Estimates, from a fitted model

Columns: ML-estimated lattice constant a [Angstrom]; ML-estimated melting point [K]; ML-estimated average volume per atom [Å³ per atom]; ML-estimated Young's modulus [gigapascals]
AlOI (I41/a) is 4.909 1200 24 41
Yb2FeSbO7 (Fd-3m) is 9.30 2100 11.8 210
La₄ZnS₆O (P6₃mc, #186) is 9.05 1800 22 90
Au₀.₈₄Al₀.₁₆ (Fm3̄m, #225) is 6.49 1100 16.5 65
ErTm₂In₄ (I4/mmm, #139) is 7.48 1500 25 80
SrLaPO (P4/nmm) is 4.419 2000 23 90
AlNi₃S₄Cl (I4/mcm, #140) is 7.10 1400 17.9 73
RbZn₄(FeN₂)₃ (Im3̄m, #229) is 5.649 1300 13.1 130
K₃Ge₂Sb₃O₁₃ (P6̄2m, #189) is 10.23 1500 14.3 120
NaK (Fd-3m) is 7.26 370 56 3.6
Fe3GeN (I4/mcm) is 4.116 1300 10.8 240
GdFePS (P4/nmm, #129) is 3.887 1800 18.1 130
NdInSb₂ (I4₁/amd, #141) is 6.49 1300 28 75
B1.99Nd0.01O3 (P31) is 6.141 820 9.4 120
GdGe2Ag2 (I4/mmm) is 4.221 1400 19.6 100
K₃WIO₄ (P4/nmm, #129) is 7.71 1100 23 29
La3Co4Sn12.67In0.33 (Pm-3n) is 10.23 1200 22 110
Ba₀.₉Sr₁.₁SnO₄ (I4/mmm, #139) is 4.211 2100 15.4 160
Ag₀.₉₄Li₀.₀₆CoO₂.₀₅₈ (P6₃/mmc, #194) is 2.875 1600 10.8 140
Re₀.₈₆Fe₀.₁₄ (P6₃/mmc, #194) is 3.678 2700 14.2 440
Na₃K₃Fe₂F₁₂ (Ia3̄d, #230) is 10.46 1000 14.8 53
NdInBi2 (P6/mmm) is 5.537 1100 29 57
LiSrPO₄ (I4₁/acd, #142) is 6.78 1600 12.3 100
PrTiC (P4/nmm, #129) is 3.817 1900 18.5 120
Ti0.65Nb0.35N (Fm-3m) is 4.109 3000 10.0 450
SrZrBr₆ (R3̄, #148) is 9.25 890 34 19
Co₂.₇₈Al₀.₂₂O₄ (Fd3̄m, #227) is 8.29 1900 9.3 210
NbMo₇ (P4/mmm, #123) is 3.737 2700 15.7 320
Hf₀.₂Zr₀.₈C (Fm3̄m, #225) is 5.089 3700 13.1 400
Ge₃O₆Te₆Y₄ (R3̄, #148) is 6.050 1400 23 53
Cs₅CuTi₆Se₂₇ (P31c, #159) is 11.45 920 29 29
Sb₃Ta₅ (P6₃/mcm, #193) is 7.59 2000 19.6 150